At the ML-r2SCAN meta-GGA level, ZrCr2 on Si(110) shows an interface energy of -0.28 J/m².
According to an ML model of a learned potential, amorphous Si-Sr-Y-O (cation ratio Si:Sr:Y = 46:40:14) has a volumetric mass density of 3.73 g/cm³.
According to ML-r²SCAN+rVV10, Rb4CePuH8Cl4 [C2] has a hole mass of 35 m0.
At the ML-r²SCAN+U level, BaPbNi2O5 [P21] shows an estimated band gap of 0.71 eV.
According to ML-r²SCAN with HSE06 band edges, O-site N in barium antimonate [P-31m] (remark: further charges may be stable) has a (+1/0) thermodynamic transition level above the valence band edge of 1.41 eV.
According to ML-r²SCAN+rVV10 with HSE06 band edges, 1L-WSSe (S side down) on a Cu(111) electrode (remark: this method failed a lab check) has a φ_Bn of 0.43 eV.
At the ML-r2SCAN meta-GGA level, the YPd3/BeTe(001) metal-semiconductor junction shows an interface energy of 0.15 J/m².
According to ML-r2SCAN meta-GGA, amorphous HfO2 with an Ag3Zn metal gate (remark: a learned potential made the glass) has an unrelaxed work of separation of 0.71 J/m².
At the ML-r²SCAN+rVV10 level, Tl3LaCe2S6 [C2/m] shows an electron effective mass m* of 9.8 m0.
At the ML-HSE06 hybrid DFT level, Cs2AuBi [Cmme] shows an estimated band gap of 1.41 eV.
At the ML-r²SCAN+rVV10 with HSE06 band edges level, tetragonal Sr2TiO4(001) covered by cubic Ge(100) shows a valence band offset E_v(Ge) − E_v(Sr2TiO4) of 3.60 eV.
According to ML-r²SCAN+rVV10 with HSE06 band edges, P4/mcc NbTe4(110) on Immm Na2PtO2(011) (remark: this method failed a lab check) has a φ_Bn of 2.40 eV.
At the ML-r²SCAN and r²SCAN+rVV10 level, NdBiSe3 [P21/m] shows a total (electronic + ionic) dielectric constant of 34.0.
At the ML-r²SCAN+rVV10 level, 1L-BiOCl on a NiSi2(110) electrode shows an unrelaxed work of separation W_sep of 0.27 J/m².
At the ML-r²SCAN and r²SCAN+rVV10 level, C9H7BrCl3N3 [P21] shows a high-frequency dielectric constant of 2.95.
At the ML-r2SCAN meta-GGA level, magnesium thiochromite [Fd-3m] shows an ε_∞ (r2SCAN) of 6.97.
At the ML-r²SCAN+rVV10 level, monolayer WSi2N4 on Ni(111) shows an unrelaxed work of separation W_sep of 0.51 J/m².
At the ML-r²SCAN+rVV10 with HSE06 band edges level, cubic HoTe(100)/chalcopyrite MgGeAs2(110) (remark: this method failed a lab check; 4f levels left out) shows a φ_Bn of 0.63 eV.
At the ML-r²SCAN+rVV10 level, a (110)-oriented surface of intermetallic ScPt2Cd4 [P42/mnm] shows a surface energy of 1.19 J/m².
According to ML-r2SCAN meta-GGA, C3H7N2O4PS [Cm] (remark: without LO-TO splitting) has an ω_max(Γ) of 3423 cm^-1.
According to ML-r²SCAN+rVV10, amorphous germanium-silicon-arsenic-selenium (6 at.% Ge, 13 at.% Si, 34 at.% As and 47 at.% Se) (remark: a learned potential made the glass) has a volumetric mass density of 4.02 g/cm³.
According to ML-r²SCAN+rVV10 with HSE06 band edges, trigonal BaZnO2(10-10) covered by cubic RbI(100) has a valence band offset E_v(RbI) − E_v(BaZnO2) of -0.41 eV.
At the ML-r²SCAN+U level, rubidium silver oxide (RbAg3O2) [P-3m1] shows a formation energy per atom of -0.56 eV atom⁻¹.
According to ML-r²SCAN+rVV10, amorphous Si-Y-O (cation ratio Si:Y = 70:30) (remark: a learned potential made the glass) has a volumetric mass density of 3.22 g/cm³.
At the ML-r²SCAN+U and HSE06 level, manganese iron vanadium oxide (MnFeVO5) [Pnma] shows a total (electronic + ionic) dielectric constant of 13.8.
According to ML-r2SCAN meta-GGA, amorphous ZrO2 with a Ti3Pb metal gate (remark: a learned potential made the glass; this method failed a lab check) has a WF_eff of 3.79 eV.
At the ML-r²SCAN+rVV10 with HSE06 band edges level, AgMg(110) on CdF2(111) (fluorite structure) shows a φ_Bn of 0.09 eV.
At the ML-r²SCAN+D3 level, amorphous Si32Sb29Se39 (remark: a learned potential made the glass) shows a formation energy per atom (ΔE_f) of -0.12 eV atom⁻¹.
At the ML-r²SCAN+rVV10 level, a (001)-oriented surface of Ba2SnTe2S2 [P21/m] (from the bulk band edges) shows an ionization energy of 3.68 eV.
According to ML-r²SCAN+rVV10 with HSE06 band edges, Fm-3m CaTe(100) on P3221 SiO2(10-10), fit 2 has a valence band offset E_v(CaTe) − E_v(SiO2) of 3.90 eV.
At the ML-r2SCAN meta-GGA level, a (110)-oriented surface of thallium mercury fluoride (Tl2HgF4) [Cmmm] shows an ionization energy of 5.93 eV.
At the ML-HSE06 + spin-orbit coupling level, InAs/Zn0.625Cd0.375S0.0625Se0.625Te0.3125 on AlSb(001) (remark: this method failed a lab check) shows a valence band offset E_v(InAs) − E_v(Zn0.625Cd0.375S0.0625Se0.625Te0.3125) of 0.36 eV.